Machine-learning estimates, not calculations

monoclinic HfO2, Y(Hf)-Li(i) by estimated HSE06 hybrid DFT => pair binding energy for Y(Hf)′ + Li(i)^{×} ⇌ (Y(Hf)-Li(i))′ (energy released on pairing) 0.17 eV
copper oxide Cu2O in Pn-3m, Be(Cu)-N(i) by surrogate HSE06 hybrid DFT => pair binding energy for Be(Cu)^{•} + N(i)′ ⇌ (Be(Cu)-N(i))^{×} (energy released on pairing) 1.75 eV
zinc telluride ZnTe, interstitial Cr diffusion, doubly positive by ML-predicted r2SCAN meta-GGA => migration barrier 0.66 eV
tin oxide SnO2 in P42/mnm, interstitial Pd diffusion, rutile, net charge 0 by ML-estimated r2SCAN meta-GGA => migration barrier 0.35 eV
indium gallium zinc oxide InGaZnO4 in P2/m, Fe(In)-Y(Zn), long-range-ordered alloy by ML-HSE06 hybrid DFT (remark: shallow levels aren't counted) => (+1/0) donor level below the conduction band 0.77 eV
c-In2O3, Ba(In)-Mg(In) by ML-predicted HSE06 hybrid DFT (remark: shallow levels aren't counted) => (-1/-2) double acceptor level above the valence band 1.58 eV
2H-MoS2, Ge(Mo)-I(S) by ML-estimated HSE06 hybrid DFT => pair binding energy for Ge(Mo)′ + I(S)^{•} ⇌ (Ge(Mo)-I(S))^{×} (energy released on pairing) 0.62 eV
indium gallium arsenide InGaAs2 in P-4m2, interstitial W diffusion, ordered zinc-blende, singly positive by ML-r2SCAN meta-GGA => migration barrier 0.77 eV
monoclinic ZrO2 in P21/c, S on O's site next to Si on Zr's site by ML-HSE06 hybrid DFT (remark: shallow levels aren't counted) => (0/-2) transition level above the valence band 5.18 eV
Al2O3 in C2/m, Si migration by the interstitial mechanism, θ-phase, charge +2 by ML-predicted r2SCAN meta-GGA => migration barrier 0.99 eV
α-quartz SiO2, C(O)-P(O) by ML-estimated HSE06 hybrid DFT => pair binding energy for neutral pair from neutral constituents (energy released on pairing) 3.02 eV
3C-SiC in F-43m, Br(Si)-Pt(Si) by ML-predicted HSE06 hybrid DFT => pair binding energy for neutral pair from neutral constituents (energy released on pairing) 2.07 eV
hafnon (HfSiO4), As(Si)-Re(Hf) by ML-estimated HSE06 hybrid DFT => pair binding energy for As(Si)′ + Re(Hf)′′ ⇌ (As(Si)-Re(Hf))′′′ (energy released on pairing) 0.24 eV
zinc selenide ZnSe, Zr(Zn)-N(i) by ML-predicted HSE06 hybrid DFT => pair binding energy for Zr(Zn)^{•} + N(i)′ ⇌ (Zr(Zn)-N(i))^{×} (energy released on pairing) 1.01 eV
Si, C(i)-Cu(i) by ML-predicted HSE06 hybrid DFT => pair binding energy for C(i)′ + Cu(i)^{×} ⇌ (C(i)-Cu(i))′ (energy released on pairing) 1.61 eV
hafnium zirconium oxide HfZrO4 in Pc, Ag(Hf)-H(i), long-range-ordered alloy by surrogate HSE06 hybrid DFT (remark: shallow levels aren't counted) => (+1/0) donor level below the conduction band 4.98 eV